Machine-learning estimates for known or invented materials.

With ML-r2SCAN meta-GGA, we obtain for Rb2TlGaO4 in I-4 a rigidity modulus of 19 GPa. With ML-r2SCAN meta-GGA, we obtain for Co1 Ge2 La2 Ni1 in P-4m2, tetragonal a rigidity modulus of 32 GPa. Calculations on the (010) surface of Pd13In2 in C2/m with ML-r2SCAN meta-GGA yield a work function Φ of 4.8 eV. Calculations on La2 O5 Pt1 Sr1 in C2/c, monoclinic with ML-r2SCAN meta-GGA yield a high-frequency dielectric constant of 5.2. With ML-r2SCAN with HSE06 band edges, we obtain for the point defect Ag_Si in Si (silicon) in Fd-3m, cubic (remark: further charges may be stable) a (0/-1) level relative to the valence band maximum of 0.6 eV. With ML-r2SCAN+rVV10, we obtain for Zr5P2Te4 (2L) (remark: this method failed a lab check) an interlayer separation energy of 0.38 J/m^2. Calculations on non-crystalline As31Ga14Ag14Te41 with ML-r2SCAN+rVV10 (remark: a learned potential made the glass) yield a density of 5.8 g/cm^3. Calculations on the (301) face of Mo1 Sr2 Ta2 in P4/mbm, tetragonal with ML-r2SCAN meta-GGA yield a work function Φ of 2.6 eV.